Neural-network predictions for real and hypothetical materials.

compound & symmetry & case & method & remark & ΔE$_f$(q = 0) with the Fermi energy at the VBM [eV] \\
\hline
Mg2SbAlTe4 & I-4 & Al vacancy, in the growth that favours it most & ML-r2SCAN+rVV10 with HSE06 band edges & further charges may be stable & 1.46 \\